Machine-learning estimates, not calculations

estimated r2SCAN+rVV10 run on cubic Co2MnSi(110) on top of NaCl-type ThGe(100) finished: work of separation W_sep = 2.79 J/m2
estimated r2SCAN+rVV10 run on I4/mcm Co2B(101) on Pm-3m LaSn3(100) finished: work of separation W_sep = 2.84 J/m2
estimated r2SCAN+rVV10 run on cubic FeRh(110) on top of ilmenite-type CaSnO3(01-12) (remark: this method failed a lab check: work of separation) finished: work of separation W_sep = 2.08 J/m2
estimated r2SCAN+rVV10 run on P63/m Nb3Se4(10-10) on Cmcm BaPd(010) finished: work of separation W_sep = 1.02 J/m2